Surrogate-model predictions

Formula & Method & Remark & Interface separation energy [J m-2] \\
\hline
P42/mnm RuO2(100) on R-3m TlBiTe2(0001) & surrogate r2SCAN+rVV10 & this method failed a lab check: work of separation & 0.8 \\